Q: What does ML-r2SCAN with HSE06 band edges give for a Se-for-Zn substitution (Se_Zn) in InZn2CuS4 (I-42m) (remark: further charges may be stable)?
A: The charge-state transition level (0/+) referenced to the VBM is 0.47 eV.

Q: What does ML-r2SCAN with HSE06 band edges give for a ScNi2 contact on In2AsP(001) (remark: this method failed a lab check)?
A: The barrier height ΦBn is -0.22 eV.